# Predictions of a model fitted to DFT for materials that may not exist (not simulated directly)

[ML-r2SCAN+D3] glassy Ge₀.₂₅Si₀.₂₅Se₀.₂S₀.₃ (remark: a learned potential made the glass): predicted gap without tail states = 1.80 eV
[ML-hybrid DFT (HSE06)] amorphous Si78Ti9Sr8Al5 oxide (remark: a learned potential made the glass): predicted gap with tail states = 4.75 eV
[ML-hybrid DFT (HSE06)] glassy Ge₀.₁₈Si₀.₁₆Se₀.₆₆ (remark: a learned potential made the glass): predicted gap without tail states = 2.45 eV
[ML-hybrid DFT (HSE06)] glassy Ta₀.₄₅Si₀.₂₇Y₀.₁₇Sc₀.₁₁O₂.₀₈₅ (remark: a learned potential made the glass): predicted gap with tail states = 5.02 eV
[ML-DFT (r2SCAN)] glassy Ge₀.₈₇Sc₀.₀₇Y₀.₀₆O₁.₉₄ (remark: a learned potential made the glass): predicted gap with tail states = 3.67 eV
[ML-DFT (r2SCAN)] glassy Si₀.₅₃Al₀.₄₂Ta₀.₀₅O₁.₈₁₅ (remark: a learned potential made the glass): predicted gap with tail states = 4.32 eV
[ML-hybrid DFT (HSE06)] glassy aluminum silicon oxynitride (Si/(Al+Si) = 0.25, N/(N+O) = 0.12) (remark: a learned potential made the glass): predicted gap with tail states = 4.58 eV
[ML-DFT (r2SCAN)] amorphous Se51Al41Y8 oxide (remark: a learned potential made the glass): predicted gap with tail states = 3.44 eV